# Neural-network predictions for real and hypothetical materials (not simulated directly)

compound	space group	theory	total IR intensity [km/mol]
Na$_2$TcH$_9$	P$\bar{6}$2m	ML-DFT-r2SCAN	5185